Estimates, from a fitted model

For each compound: ML-estimated bulk modulus [GPa]; ML-estimated Debye temperature [K]; ML-estimated volume per atom [Å³]; ML-estimated formation energy [eV per atom]; ML-estimated heat conductivity [W/(m K)]
TbCrS$_{3}$ (Pnma, no. 62), 102 364 18.29 -1.62 1.9
Mg2P8Fe3O17, 56 448 12.85 -2.15 2.5
Na$_{3}$Dy$_{3}$InP$_{5}$, 55 307 22.6 -1.09 1.9
Mn0.29Zn0.71O, 134 409 12.17 -1.87 8
Hf6AlSiC4, 179 454 14.58 -0.95 21
Sb2Se, 45.5 202 28.2 -0.15 1.2
Na$_{0.9}$Fe$_{0.97}$Os$_{0.03}$As (P4/nmm, no. 129), 52 278 18.26 -0.38 4.7
Ag$_{2}$Zn(CO$_{3}$)$_{2}$, 82 305 11.33 -1.22 1.3
Ho(NO$_{3}$)$_{3}$ (P2$_{1}$/c, no. 14), 25.8 270 13.13 -0.97 1.6
LuMn$_{2}$, 91 295 16.83 -0.15 5.6
PdGe$_{2}$, 118 257 16.96 -0.34 25
K$_{2}$CaSn$_{2}$O$_{6}$, 93 413 14.81 -2.24 3.3
In$_{1.7296}$Ni$_{0.1504}$Sb$_{0.112}$S$_{3}$, 51 251 22.4 -0.67 1.2
PrTa$_{5}$O$_{14}$, 197 331 12.47 -3.22 2.2
Ce3TaAl8, 90 335 20.3 -0.47 8
BaTcHCl$_{5}$, 22.4 187 24.1 -1.60 0.8
KN8, 18.4 277 14.74 0.31 2.4
C2 Bi(DyO2)3, 119 334 14.99 -3.16 1.6
Fe3NbO12Sr4, 150 480 12.13 -2.61 3.0
CaSi$_{0.87}$Ti$_{1.13}$O$_{5}$, 126 608 11.53 -3.32 3.5
K$_{6}$Al$_{2}$Si$_{6}$CdO$_{19}$, 61 445 15.05 -2.89 1.8
BrSm, 32.9 185 30.0 -1.58 1.5
NaTiRu2Ag3P2, 104 252 16.41 -0.43 6.2
BaCdS$_{3}$, 43.2 224 25.8 -1.31 0.9
Ce$_{2}$Ni$_{3}$, 82 208 17.82 -0.38 5.0
BaTa$_{6}$, 104 196 21.2 0.09 11
SrPb$_{3}$Ti$_{4}$O$_{12}$, 105 372 12.51 -2.75 1.9
SrZnAsF, 62 323 19.33 -2.05 2.3
CoFe(PO4)2, 94 540 11.26 -2.11 4.9
BaSc$_{0.06}$Lu$_{1.94}$S$_{4}$, 68 267 24.6 -2.38 1.6
Bi$_{3}$TeBr, 33.3 131 33.8 -0.27 0.58
RuGaCu$_{2}$, 168 346 12.78 -0.12 45